Estimates, from a fitted model

compound | ML-estimated highest phonon frequency [cm⁻¹]
Zn3P2H4O10: 3200
LaMn10V7O30: 880
Fe3Sn2S1.7Te0.3: 370
La5P2S9Cl3: 480
LiCNTe: 2200
Li2Cu(MoS4)2: 520
Rb2RhSi2: 590
Mg2As0.23P1.77O7: 1200
NbCrTi: 340
ZnGeO3: 720
CuBi(PO3)2: 1100
CdAg2GeSe4: 280
Al2Cd4CuSe6S2: 420
BaPr2MgO5: 630
Pr3Si6P11: 530
BaSm2Se4: 200
BaMn5As2P2: 340
Te8Re2GeFeSe: 260
Cs5Sn2BrCl18: 340
CrAg(AsS3)2: 450
P0.15Bi0.85: 200
Cs2VFe(BeN)6: 1000
Hf0.64Ti0.36SiO4: 1000
EuAu3F12: 630